Calculated results with some random noise added

Ru_int [+2] in GaN (wurtzite) was studied in approximate r2SCAN (remark: At the highest saddle the closed shell isn't the lowest electronic state; If the spin changes on the way, to 2 unpaired electrons, the barrier in r2SCAN could be as low as 2.25 eV; If the spin changes on the way, to 2 unpaired electrons, the barrier in HSE06 could be as low as 2.46 eV), where its migration energy (within the (0 0 1) plane) equals 2.94 eV.